| Compound | Space group | System | Method | Formation energy before relaxation [eV] |
|---|---|---|---|---|
| calcium orthostannate | I4/mmm | neutral O monovacancy, O-rich limit | ML-r2SCAN meta-GGA | 5.2 |